Estimated by a model fitted to DFT

## monoclinic ZrO2 (P21/c), 1NN complex of an extra O atom between lattice sites with the B-on-Zr substitution
ML-predicted HSE06 results
remark: shallow levels aren't counted
transition level above valence band (+2/+1): 0.68 eV